Approximate values from a learned model for known or invented materials

ML-r²SCAN+rVV10 run on Ga0.11Sb0.17Te0.72 glass (remark: a learned potential made the glass) finished: formation energy = -0.05 eV/atom
ML-r²SCAN run on non-crystalline Ni0.5Fe0.39B0.11 (remark: a learned potential made the glass) finished: formation energy = 0.02 eV/atom
ML-r²SCAN run on non-crystalline Co0.45Ni0.24Si0.11B0.2 (remark: a learned potential made the glass) finished: formation energy = -0.10 eV/atom
ML-r²SCAN+rVV10 run on amorphous Si57La38Fe5 oxide (remark: a learned potential made the glass) finished: formation energy = -3.30 eV/atom